ML estimates for real and hypothetical materials (not first-principles results):

When the V_Hf^{0} defect in Cu1 Hf1 Ir1 Zr1 (#216) (at the Hf-rich extreme) is calculated with ML-DFT-r2SCAN, the formation energy E_f is 1.98 eV. We ran ML-r2SCAN+rVV10 on the V_Ge^{0} defect in Ge1 Mo4 Se8 (#216) (at the Ge-rich extreme) and found that its formation energy E_f is 1.55 eV.